Estimated by a model fitted to DFT

ML-predicted r2SCAN+rVV10 predicts that the rock salt-type HfN (110)–Pb (111) interface (remark: this method has passed no lab check, and failed one on pairs that react) has a work of separation of 1.99 J/m².
ML-predicted r2SCAN+rVV10 gives hexagonal Y₅Ge₃ (0001) on a bcc V (111) substrate a work of separation of 2.87 J/m².
ML-predicted r2SCAN+rVV10 gives fcc Pb (100) on a cubic CdS (110) substrate (remark: this method failed a lab check: work of separation) a work of separation of 0.49 J/m².
ML-predicted r2SCAN+rVV10 gives trigonal NiTe₂ (0001) on a fcc Rh (100) substrate a work of separation of 2.66 J/m².
ML-predicted r2SCAN+rVV10 predicts that Pna21 LiB3O5(100) on Fd-3m ZnAl2S4(110) has a work of separation of 1.18 J/m².
ML-predicted r2SCAN+rVV10 gives fcc Cu (110) on a monoclinic In₂Ge₂O₇ (010) substrate (remark: this method failed a lab check: work of separation) a work of separation of 1.72 J/m².
ML-predicted r2SCAN+rVV10 gives P4/mmm TaRu(101) on Fm-3m CdF2(110) (remark: this method failed a lab check: work of separation) a work of separation of 2.43 J/m².
ML-predicted r2SCAN+rVV10 predicts that Fm-3m Rh2P(110) on Fm-3m K2SnCl6(110) (remark: this method failed a lab check: work of separation) has a work of separation of 0.67 J/m².
ML-predicted r2SCAN+rVV10 predicts that tetragonal NbAs (001) on a cubic FeSi (100) substrate (remark: this method failed a lab check: work of separation) has a work of separation of 4.42 J/m².
ML-predicted r2SCAN+rVV10 predicts that M-LiTa₃O₈ (110) on an antifluorite Li₂O (111) substrate has a work of separation of 0.37 J/m².
ML-predicted r2SCAN+rVV10 predicts that Fm-3m NdSb(100) on P63/mmc MoS2(0001) (remark: this method failed a lab check: work of separation) has a work of separation of 0.43 J/m².
ML-predicted r2SCAN+rVV10 gives Fm-3m CoSi2(110) on C2221 Y3TaO7(100) (remark: this method failed a lab check: work of separation) a work of separation of 1.21 J/m².
ML-predicted r2SCAN+rVV10 predicts that R-3m HgIn(01-12) on Im-3m W(100) has a work of separation of 2.94 J/m².
ML-predicted r2SCAN+rVV10 gives B2 ErMg (111) on a tetragonal Mo₅Si₃ (101) substrate a work of separation of 3.43 J/m².
ML-predicted r2SCAN+rVV10 predicts that Pd(001) on Ta2C(0001) (anti-CdI2 structure) (remark: this method has passed no lab check, and failed one on pairs that react) has a work of separation of 5.87 J/m².
ML-predicted r2SCAN+rVV10 predicts that tetragonal NbTe₄ (110) on an orthorhombic KO (010) substrate (remark: this method failed a lab check: work of separation) has a work of separation of 0.24 J/m².
ML-predicted r2SCAN+rVV10 gives orthorhombic Co₂Si (001) on a rhombohedral Sb (0001) substrate a work of separation of 1.79 J/m².
ML-predicted r2SCAN+rVV10 predicts that Pm-3m YMg(100) on Cmcm V2B3(010) has a work of separation of 2.73 J/m².
ML-predicted r2SCAN+rVV10 gives α-Li₃N (101̄0) on a cubic CuCl (110) substrate a work of separation of 0.45 J/m².
ML-predicted r2SCAN+rVV10 gives L10 NbIr (100) on an orthorhombic LaYO₃ (100) substrate (remark: this method failed a lab check: work of separation) a work of separation of 2.04 J/m².
ML-predicted r2SCAN+rVV10 predicts that trigonal Ni₂In₃ (101̄0) on a monoclinic MgMoO₄ (110) substrate (remark: this method failed a lab check: work of separation) has a work of separation of 0.64 J/m².
ML-predicted r2SCAN+rVV10 predicts that P4/nmm Ta2Se(001) on P63/mmc Zn(10-10) has a work of separation of 0.63 J/m².
ML-predicted r2SCAN+rVV10 gives hexagonal Ti₅Si₃ (101̄0) on an orthorhombic ScGe (111) substrate a work of separation of 2.8 J/m².
ML-predicted r2SCAN+rVV10 gives orthorhombic CoAsS (100) on a tetragonal Bi₂OS₂ (001) substrate a work of separation of 1.03 J/m².
ML-predicted r2SCAN+rVV10 gives cubic YZn (110) on a CsCl-type SmRh (111) substrate a work of separation of 2.86 J/m².
ML-predicted r2SCAN+rVV10 gives delafossite PtCoO₂ (011̄2) on a tetragonal CuAl₂ (110) substrate a work of separation of 2.87 J/m².
ML-predicted r2SCAN+rVV10 gives cubic ScSb (100) on a rhombohedral Cs₂O (0001) substrate (remark: this method failed a lab check: work of separation) a work of separation of 0.47 J/m².
ML-predicted r2SCAN+rVV10 predicts that I4/mmm ZrH2(101) on I4/mmm WSi2(101) has a work of separation of 2.62 J/m².
ML-predicted r2SCAN+rVV10 predicts that Cmmm Ta5B6(010) on P6/mmm SrPd5(10-10) has a work of separation of 4.55 J/m².
ML-predicted r2SCAN+rVV10 gives tetragonal CoPt (100) on a tetragonal TiAl (110) substrate a work of separation of 4.82 J/m².
ML-predicted r2SCAN+rVV10 gives monoclinic Zn₂V₂O₇ (110) on an orthorhombic CaH₂ (001) substrate a work of separation of 0.95 J/m².
ML-predicted r2SCAN+rVV10 predicts that P-4m2 Si3Ge(112) [diamond structure (110)] on I-42d CuInS2(110) has a work of separation of 2.02 J/m².